Estimates for ideal, clean interfaces

ML-estimated r2SCAN+rVV10 gives CsBr(110)/InVO4(010) a work of separation of 0.5 J/m2.
ML-estimated r2SCAN+rVV10 predicts that FePt(001)/RbGeI3(100) (remark: this method failed a lab check: work of separation) has a work of separation of 1.3 J/m2.
ML-estimated r2SCAN+rVV10 gives P63/mcm Hf5Ge3(10-10) on Fm-3m Ca(100) a work of separation of 1.9 J/m2.
ML-estimated r2SCAN+rVV10 predicts that Rh(100)/rhombohedral LaAlO3(10-11) (remark: this method failed a lab check: work of separation) has a work of separation of 1.1 J/m2.
ML-estimated r2SCAN+rVV10 predicts that HoN(100)/ZnWO4(111) has a work of separation of 1.1 J/m2.
ML-estimated r2SCAN+rVV10 predicts that Cu(100)/AlSb(110) (remark: this method failed a lab check: work of separation) has a work of separation of 1.8 J/m2.
ML-estimated r2SCAN+rVV10 predicts that V5Si3(101)/Mo2C(010) has a work of separation of 5.3 J/m2.
ML-estimated r2SCAN+rVV10 predicts that Ti6Ge5(010)/AlB2(0001) has a work of separation of 2.8 J/m2.